Machine-learning estimates, not calculations

β-Ga2O3 (space group C2/m), I on O's site next to W on Ga's site; estimated HSE06; binding energy (positive if they attract) (I_O(+1) + W_Ga(+3) → I_O–W_Ga(+4)): -1.28 eV
α-quartz SiO2 (space group P3221), nearest-neighbor pair of an oxygen vacancy and substitutional scandium on the silicon sublattice; estimated HSE06; charge-conserving binding energy for Sc_Si(-1) + v_O(0) → Sc_Si–v_O(-1): 0.4 eV
C-type Sc2O3, nearest-neighbour pair of interstitial C and Sr at a site normally held by Sc; ML-HSE06; binding energy of the +3 complex: 1.39 eV
HfZrO4 (space group Pc), first-neighbour pair formed by F on the O sublattice and substitutional Ta on the Zr site, an ordered alloy; ML-estimated HSE06; energy gain upon F_O(+1) + Ta_Zr(+1) → F_O–Ta_Zr(+2): -0.23 eV